Estimates for ideal, clean interfaces

With surrogate r²SCAN+rVV10, we obtain for α2-Ti3Al (20-21)/face-centered cubic Ag (111) an interface separation energy of 2.94 J/m².

With surrogate r²SCAN+rVV10, we obtain for Fm-3m NaCl(110) on P6222 CrSi2(10-10) an interface separation energy of 0.72 J/m².